ML-r2SCAN+rVV10 with HSE06 band edges gives a hexagonal Zr(0001) contact on tetragonal AgYTe$_{2}$(100) (remark: this method failed a lab check) a Schottky barrier Φ$_{p}$ of 0.70 eV. ML-r2SCAN+rVV10 with HSE06 band edges gives a WC-type ZrTe(10-10) contact on orthorhombic BeSiN$_{2}$(010) (remark: this method failed a lab check) a Schottky barrier Φ$_{p}$ of 2.56 eV. ML-r2SCAN+rVV10 with HSE06 band edges predicts that a β-Ta$_{2}$N(11-2-1) contact on t-ZrO$_{2}$(101), coincidence cell 2 (remark: this method failed a lab check) has a Schottky barrier Φ$_{p}$ of 4.31 eV. ML-r2SCAN+rVV10 with HSE06 band edges gives a cubic NiAl(110) contact on rhombohedral CuFeO$_{2}$(01-12) (remark: this method failed a lab check) a Schottky barrier Φ$_{p}$ of 1.02 eV.